Calculated results with some random noise added

When the Sn_In–W_In center in bixbyite In2O3 in Ia-3, no. 206 is calculated with approximate HSE, the pair binding energy for (Sn_In–W_In)^{4+} from Sn_In^{+} + W_In^{3+} (positive = bound) is -1.32 eV. When Zn on Ga's site next to a vacancy of O in beta-Ga2O3 in C2/m is calculated with approximate HSE, the pair binding energy for (Zn_Ga–v_O)^{-} from Zn_Ga^{-} + v_O^{0} (positive = bound) is 0.8 eV. When the S_Ge–S_Ge center in Ge is calculated with approximate HSE, the pair binding energy for (S_Ge–S_Ge)^{2+} from S_Ge^{+} + S_Ge^{+} (positive = bound) is 2.36 eV. When the Si_Hf–N_i center in baddeleyite-type HfO2 is calculated with approximate HSE (remark: N_i can rearrange into a lower defect), the pair binding energy for (Si_Hf–N_i)^{+} from Si_Hf^{0} + N_i^{+} (positive = bound) is 1.47 eV.